Machine-learning estimates, not calculations

Crystal & Theory & Ideal work of separation (W$_{sep}$) [J m⁻²] \\
\hline
cubic PbTiO$_3$(100) on hexagonal Al$_5$C$_3$N(0001) & estimated r²SCAN+rVV10 & 1.87 \\